Estimates for ideal, clean interfaces

estimated r2SCAN+rVV10 run on hexagonal KSnAs(10-10)/cubic lead sulfide (100) finished: work of separation = 0.55 J/m2
estimated r2SCAN+rVV10 run on CsCl-type SmRh(111)/rhombohedral bismuth triiodide (0001) (remark: this method failed a lab check: work of separation) finished: work of separation = 1.42 J/m2
estimated r2SCAN+rVV10 run on tetragonal NbPd3(101)/orthorhombic Ti6Ge5(011) finished: work of separation = 4.14 J/m2
estimated r2SCAN+rVV10 run on potassium(110)/Mg-ended potassium magnesium fluoride (001) (cubic perovskite structure) interface (remark: this method failed a lab check: a work of adhesion's change between two substrates) finished: work of separation = 0.32 J/m2
estimated r2SCAN+rVV10 run on Pm-3m HoHg(111) on I4/mmm Mn3Ga(001) finished: work of separation = 2.45 J/m2
estimated r2SCAN+rVV10 run on orthorhombic BiTi8O7(010)/monoclinic HgCdO2(11-1) (remark: this method failed a lab check: work of separation) finished: work of separation = 2.07 J/m2
estimated r2SCAN+rVV10 run on Cmcm Zr3AlN(021) on Imma BaAg2(011) finished: work of separation = 1.8 J/m2
estimated r2SCAN+rVV10 run on orthorhombic Ba2ZnSb2(010)/trigonal SrMg2N2(10-11) finished: work of separation = 0.5 J/m2